A fitted model's guesses.

With ML-DFT-r2SCAN, we obtain for CdZnS<sub>2</sub> (P3m1, No. 156) a maximum effective transverse piezoelectric coefficient e<sub>31</sub>,f of 0.4 C/m².

With ML-r2SCAN and HSE06, we obtain for InMnS₇Sm₃ (P6₃) a maximum effective transverse piezoelectric coefficient e<sub>31</sub>,f of 0.6 C/m².

With ML-DFT-r2SCAN, we obtain for Hg<sub>2</sub>GeTe<sub>4</sub> (I-4, No. 82) a maximum effective transverse piezoelectric coefficient e<sub>31</sub>,f of 0.27 C/m².

Calculations on BeZnSe<sub>2</sub> (I-42d, No. 122) with ML-DFT-r2SCAN yield a maximum effective transverse piezoelectric coefficient e<sub>31</sub>,f of 0.07 C/m².

With ML-r2SCAN+U and PBEsol+U, we obtain for Ba<sub>5</sub>Mo<sub>2</sub>O<sub>10</sub> (Cc, No. 9) a maximum effective transverse piezoelectric coefficient e<sub>31</sub>,f of 0.8 C/m².

With ML-DFT-r2SCAN, we obtain for HgSbP<sub>2</sub> (I-42d, No. 122) a maximum effective transverse piezoelectric coefficient e<sub>31</sub>,f of 0.18 C/m².

Calculations on LaAgSeS (P21) with ML-DFT-r2SCAN yield a maximum effective transverse piezoelectric coefficient e<sub>31</sub>,f of 0.4 C/m².

With ML-r2SCAN+U and HSE06, we obtain for Sn<sub>11</sub>ZnO<sub>24</sub> (Pmm2, No. 25) a maximum effective transverse piezoelectric coefficient e<sub>31</sub>,f of 0.08 C/m².